Machine-learning estimates, not calculations

Formula & Functional & Remark & Result \\
\hline
cubic Ti2C(100) on cubic TiN(100) & ML-predicted r²SCAN+rVV10 & - & interface separation energy 4.5 J/m^2 \\
monoclinic Nb2Se(100) on hexagonal PtSn(10-10) & ML-predicted r²SCAN+rVV10 & - & interface separation energy 1.5 J/m^2 \\
Pm-3m VRh3(111) on Fm-3m Au(111) & ML-predicted r²SCAN+rVV10 & - & interface separation energy 3.2 J/m^2 \\
oP10-CrB4(101) on D03 LaMg3(100) & ML-predicted r²SCAN+rVV10 & - & interface separation energy 3 J/m^2 \\
C2/m CoGe(001) on P-3m1 HfTe2(0001) & ML-predicted r²SCAN+rVV10 & - & interface separation energy 1.3 J/m^2 \\
CuAu(101) deposited on YB-terminated YB2(11−21) & ML-predicted r²SCAN+rVV10 & this method has passed no lab check, and failed one on pairs that react & work of interfacial separation per unit area 2.5 J/m^2 \\
Pnma TiB(001) on I-4 Ni3P(110) & ML-predicted r²SCAN+rVV10 & - & interface separation energy 4.6 J/m^2 \\
hexagonal Ru(0001) on α2-Ti3Al(0001) & ML-predicted r²SCAN+rVV10 & - & interface separation energy 5.6 J/m^2 \\